Within ML-r²SCAN+rVV10, YF3 (010) (Pnma) deposited on FeSi (110) (P213) (remark: this method failed a lab check) is found to have a work of separation of 0.51 J/m².
Ca (100) (Fm-3m) deposited on AlGaAs2 (001) (P-4m2) [zincblende (100)], lattice match 2 was studied in ML-r²SCAN+rVV10 (remark: this method failed a lab check), where its work of separation equals 2.08 J/m².
Within ML-r²SCAN+rVV10, BaSb2O6 (11-20) (P-31m) deposited on Ba3SiO5 (001) (I4/mcm) (remark: this method failed a lab check) is found to have a work of separation of 1.56 J/m².
NiSi2 (111) (Fm-3m) deposited on SrTiO3 (100) (Pm-3m), lattice match 2 was studied in ML-r²SCAN+rVV10 (remark: this method failed a lab check), where its work of separation equals 1.40 J/m².
BaS (100) (Fm-3m) deposited on WS2 (0001) (P63/mmc) was studied in ML-r²SCAN+rVV10 (remark: this method failed a lab check), where its work of separation equals 0.36 J/m².
Within ML-r²SCAN+rVV10, HfSiS (001) (P4/nmm) deposited on MgCN2 (01-12) (R-3m) (remark: this method failed a lab check) is found to have a work of separation of 0.36 J/m².
Cmcm Zr3AlN(010) on Pm-3m Ti3InN(100) was studied in ML-r²SCAN+rVV10 (remark: this method failed a lab check), where its work of separation equals 3.75 J/m².
Within ML-r²SCAN+rVV10, TiC (100) (Fm-3m) deposited on Mo2N (001) (I41/amd) (remark: this method failed a lab check) is found to have a work of separation of 3.99 J/m².
C2/c YNbO4(22-1) on Fm-3m CaO(100) was studied in ML-r²SCAN+rVV10 (remark: this method failed a lab check), where its work of separation equals 1.13 J/m².
Within ML-r²SCAN+rVV10, Au (111) (Fm-3m) deposited on TmIn3 (100) (Pm-3m) (remark: this method failed a lab check) is found to have a work of separation of 2.52 J/m².
Bi2O2Se (101) (I4/mmm) deposited on BaSnO3 (100) (Pm-3m) was studied in ML-r²SCAN+rVV10 (remark: this method failed a lab check), where its work of separation equals 1.22 J/m².
Within ML-r²SCAN+rVV10, InAs (110) (F-43m) deposited on RuTe2 (110) (Pa-3) (remark: this method failed a lab check) is found to have a work of separation of 1.24 J/m².
Within ML-r²SCAN+rVV10, BP (100) (F-43m) deposited on Ca2PI (10-14) (R-3m) (remark: this method failed a lab check) is found to have a work of separation of 1.26 J/m².
Ta4N5 (100) (I4/m) deposited on LaCu2 (0001) (P6/mmm) was studied in ML-r²SCAN+rVV10 (remark: this method failed a lab check), where its work of separation equals 2.70 J/m².
ErMg (100) (Pm-3m) deposited on In (001) (I4/mmm) was studied in ML-r²SCAN+rVV10 (remark: this method failed a lab check), where its work of separation equals 2.36 J/m².
HoAs (100) (Fm-3m) deposited on AgAlTe2 (110) (I-42d) was studied in ML-r²SCAN+rVV10 (remark: this method failed a lab check), where its work of separation equals 0.58 J/m².
RbNdO2 (10-14) (R-3m) deposited on KLuS2 (0001) (R-3m) was studied in ML-r²SCAN+rVV10 (remark: this method failed a lab check), where its work of separation equals 0.47 J/m².
Within ML-r²SCAN+rVV10, Pm-3m YMg(111) on P63/mmc Ti2AlN(0001) (remark: this method failed a lab check) is found to have a work of separation of 2.74 J/m².
Within ML-r²SCAN+rVV10, NaF (100) (Fm-3m) deposited on KBr (100) (Fm-3m), lattice match 2 (remark: this method failed a lab check) is found to have a work of separation of 0.18 J/m².
Fm-3m TaC(100) on I41/a SrAu2O4(100) was studied in ML-r²SCAN+rVV10 (remark: this method failed a lab check), where its work of separation equals 3.19 J/m².
BaSe (100) (Fm-3m) deposited on MgAl2Se4 (0001) (R-3m) was studied in ML-r²SCAN+rVV10 (remark: this method failed a lab check), where its work of separation equals 0.27 J/m².
Within ML-r²SCAN+rVV10, Hg2GeSe4 (001) (I-4) deposited on GaPO4 (0001) (P3121) (remark: this method failed a lab check) is found to have a work of separation of 0.94 J/m².
Within ML-r²SCAN+rVV10, ZrO2 (110) (Pca21) deposited on Sb2Se3 (100) (Pnma) (remark: this method failed a lab check) is found to have a work of separation of 0.55 J/m².
YPt2 (111) (Fd-3m) deposited on AlSb (110) (F-43m) was studied in ML-r²SCAN+rVV10 (remark: this method failed a lab check), where its work of separation equals 2.21 J/m².
Within ML-r²SCAN+rVV10, TiS2 (0001) (P-3m1) deposited on GaN (11-20) (P63mc) (remark: this method failed a lab check) is found to have a work of separation of 0.49 J/m².
NiSb (10-11) (P63/mmc) deposited on Ag2SO4 (011) (Fddd) was studied in ML-r²SCAN+rVV10 (remark: this method failed a lab check), where its work of separation equals 1.27 J/m².
Within ML-r²SCAN+rVV10, P31c Si3N4(10-10) on C2/c GdNbO4(110) (remark: this method failed a lab check) is found to have a work of separation of 2.50 J/m².
Within ML-r²SCAN+rVV10, ZrSi (010) (Cmcm) deposited on ZrTe2 (0001) (P-3m1) (remark: this method failed a lab check) is found to have a work of separation of 0.70 J/m².
TaC (100) (Fm-3m) deposited on Ga2Se3 (010) (Cc) was studied in ML-r²SCAN+rVV10 (remark: this method failed a lab check), where its work of separation equals 0.82 J/m².
SnF3 (110) (Fm-3m) deposited on GeSe (100) (Pnma) was studied in ML-r²SCAN+rVV10 (remark: this method failed a lab check), where its work of separation equals 0.15 J/m².
Within ML-r²SCAN+rVV10, NbP (103) (I41md) deposited on PrCd (100) (Pm-3m) (remark: this method failed a lab check) is found to have a work of separation of 2.77 J/m².
La (0001) (P63/mmc) deposited on Ta (110) (Im-3m) was studied in ML-r²SCAN+rVV10 (remark: this method failed a lab check), where its work of separation equals 2.86 J/m².